Estimates, from a fitted model

# ML-estimated energy gap [electronvolts]; ML-estimated formation enthalpy [eV/atom]; ML-estimated total thermal conductivity [W/m·K]
Nb₀.₉Ru₀.₁AgSe₂O₇ = 2.83 -1.38 1.58
CsTb₉(Zn₂S₉)₂ = 2.57 -1.99 1.46
Mo₀.₉₅Fe₀.₀₅O₂ = 1.04 -2.03 10.9
Na0.7Cs0.3NdP4O12 = 7.29 -2.77 1.66
Li₃Ag₂Rh₃I₁₄ = 1.17 -0.59 0.53
AgSbTe0.16Se1.84 = 0.74 -0.21 0.429
Hg₀.₈₂Ca₀.₁₈O = 2.36 -1.00 2.32
TiBa₇P₄Br₆ = 1.23 -1.91 0.66
PdSn₄.₈Si₀.₂Te₈ = 0.38 -0.29 0.59
PrB(SbO₄)₂ = 3.41 -2.35 3.90
Sr₃Te₂ = 0.93 -1.52 1.00
Ba₂In₁.₅₂Bi₀.₄₈Se₅ = 1.89 -1.39 0.429
RbTl₃Se₅ = 1.24 -0.46 0.368
HgSc₂Te₄ = 0.45 -1.03 0.95
AlP₀.₉₇Sb₀.₀₃ (space group F-43m, #216) = 2.29 -0.79 36.4
SrV₂B₄O₁₂ = 2.91 -2.64 3.02
Sr₂As₀.₉₅N₀.₀₅Br = 1.97 -1.77 1.54
Tl2Zn6In3Sb3O19 = 2.96 -1.72 2.98
LiSn2Ni3S5.9Se0.1 = 0.72 -0.60 1.69
KSi₃P₃ (space group Pmc2₁, #26) = 2.08 -0.43 5.8
ordered MnS₀.₅Se₀.₅ (space group P6₃mc, #186) = 3.16 -0.90 3.49
VAg3Se4 (space group P-43m) = 1.09 -0.34 0.87
Hg₃PSe₄I = 2.21 -0.23 0.384
Cs2ZnSnS1.69Se2.31 = 2.53 -1.08 0.63
MgAlTeAs = 2.40 -0.76 7.8
Er₀.₂₅Ho₀.₇₅AgSe₂ = 1.80 -1.35 0.65
LiCuO₂ (space group Pnma, #62) = 1.19 -1.30 8.2
La₂CrN₃ = 0.61 -1.39 3.34
SiPd₀.₀₂C₀.₉₈ = 2.46 -0.34 159
Ga₆S₁₀Pb = 2.93 -0.88 1.19
BaLaAgSe2.9Te0.1 = 2.14 -1.79 0.82
DyAgAs₂O₇ = 3.51 -1.94 1.98